# Estimates from a network trained on simulations for real and hypothetical materials

Li2BAlS4 (I-42m), Li on B's site, in the growth that favours it most
functional: ML-r2SCAN with HSE06 band edges
remark: further charges may be stable
formation energy with the Fermi level at midgap: 1.30 eV

Na2LiIrH6 (P-3m1), H vacancy, in the growth that favours it most
functional: ML-r2SCAN with HSE06 band edges
remark: further charges may be stable
formation energy with the Fermi level at midgap: 0.63 eV

a-TaTbO4/indium phosphide
functional: ML-r2SCAN with hybrid band edges
remark: a learned potential made the glass; this method failed a lab check; 4f levels left out
conduction-edge offset (TaTbO$_4$ minus InP): 2.32 eV

Ag$_3$Sb/4H-SiC(000$\bar{1}$) interface
functional: ML-r2SCAN with HSE06 band edges
remark: this method failed a lab check
E$_c$ − E$_F$ at the interface: 2.66 eV

monoclinic C$_{12}$H$_8$CoCuN$_8$O$_4$ (#15)
functional: ML-r2SCAN+rVV10
conduction-band effective mass: 18.1 m_e

ScRu on c-BN(001)
functional: ML-r2SCAN with HSE06 band edges
remark: this method failed a lab check
E$_c$ − E$_F$ at the interface: 3.42 eV

monoclinic MgAs$_2$ (#14), Mg vacancy ($\mathrm{Va_{Mg}}$) diffusion, path: the easiest
functional: ML-HSE06 on a learned potential's paths
migration energy: 0.74 eV

a-Ga-Pb-Te-Se (30 at.% Pb, 24 at.% Te and 16 at.% Se, balance Ga)
functional: ML-r2SCAN+rVV10
remark: a learned potential made the glass
formation energy per atom (E$_{form}$): -0.32 eV atom⁻¹

Cu2Nb8O21 (C2/m), Cu migration by the interstitial mechanism, charge: 1, path: the easiest
functional: ML-r2SCAN on a learned potential's paths
migration energy: 0.39 eV

amorphous Ge24S68Te8
functional: ML-r2SCAN with HSE06's shift
remark: a learned potential made the glass; this method failed a lab check
estimated E$_g$ (Tauc): 1.98 eV

Ta$_2$C(0001) on a ZrS$_2$(0001) substrate
functional: ML-r2SCAN+rVV10 with HSE06 band edges
remark: this method failed a lab check
E$_c$ − E$_F$ at the interface: 0.18 eV

Fm-3m ScSe(100) on I41/a BaWO4(001)
functional: ML-r2SCAN+rVV10
remark: this method failed a lab check
work of separation: 0.79 J/m^2

triclinic SnP$_2$O$_7$ (#2), (011) surface
functional: ML-r2SCAN
ionization energy: 8.35 eV

amorphous Si49La29B22 oxide
functional: ML-r2SCAN+rVV10
remark: a learned potential made the glass
mass density (ρ): 3.69 g cm⁻³

ZrPtGe(001) on a CuGaO$_2$(11$\bar{2}$0) substrate
functional: ML-r2SCAN+rVV10 with HSE06 band edges
remark: this method failed a lab check
E$_c$ − E$_F$ at the interface: 0.86 eV

tetragonal Sc$_{12}$Sb$_2$Te$_2$Pd$_{13}$Rh$_3$ (#123)
functional: ML-r2SCAN
elastic shear modulus: 34.8 GPa

Sr(111) on CaTiO3(001) (orthorhombic perovskite structure)
functional: ML-r2SCAN+rVV10
remark: this method failed a lab check
work of separation: 1.42 J/m^2

film of Pt(001) on YAlO$_3$(100)
functional: ML-r2SCAN+rVV10 with HSE06 band edges
E$_c$ − E$_F$ at the interface: 4.04 eV

amorphous tin indium hafnium oxide (In/(Sn+In+Hf) = 0.32, Hf/(Sn+In+Hf) = 0.16)
functional: ML-r2SCAN
remark: a learned potential made the glass
static k value: 15.9

Y6MoO12 (R-3), O migration by the vacancy mechanism, charge: -2, path: the easiest
functional: ML-r2SCAN on a learned potential's paths
migration energy: 0.97 eV

monoclinic CdTi$_2$O$_2$(AsO$_4$)$_2$ (#14), Ti antisite on the Cd site
functional: ML-DD-RSH-CAM
remark: further charges may be stable
transition level ε(0/+) measured from the VBM: 5.14 eV

Nb8Al2Cu2ReC5 (F-43m)
functional: ML-r2SCAN
compression modulus: 221 GPa

orthorhombic CaGeS$_3$ (#64), at 300 kelvin
functional: ML-r2SCAN+rVV10
lattice thermal conductivity κ$_{pure}$ of isotopically pure material: 1.54 W/(m K)

hexagonal K$_2$Se$_2$Si$_2$O$_7$ (#193), (10$\bar{1}$0) surface
functional: ML-r2SCAN+U
ionization energy: 5.20 eV

orthorhombic Al$_2$GeO$_5$ (#58)
functional: ML-HSE06
clamped-ion dielectric permittivity ε(∞): 2.75

Ba5CaO6 (C2/m), Ba migration by the vacancy mechanism, charge: 2, path: the easiest
functional: ML-HSE06 on a learned potential's paths
migration energy: 1.18 eV

a-Te-S-Sb-Si (27 at.% S, 14 at.% Sb and 10 at.% Si, balance Te)
functional: ML-HSE06
remark: a learned potential made the glass
estimated electronic gap not counting tail states: 1.58 eV

tetragonal Rb$_8$Tl$_4$Cu$_9$Br$_{30}$ (#139)
functional: ML-HSE06
estimated electronic band gap: 0.00 eV

spinel CdSc$_2$S$_4$
functional: ML-r2SCAN+rVV10
elastic shear modulus: 26.8 GPa

monoclinic Hf$_8$C$_2$N$_3$ (#12), (001) surface
functional: ML-r2SCAN
γ$_{surf}$: 2.30 J/m^2

HfSiO$_4$/largely disordered CoNb interface, with 2 O/nm² at the interface
functional: ML-r2SCAN
remark: a learned potential made the glass; this method failed a lab check
gate electrode EWF: 4.25 eV

tetragonal Y$_2$MgAs$_2$S (#129), (100) surface
functional: ML-r2SCAN
WF: 3.89 eV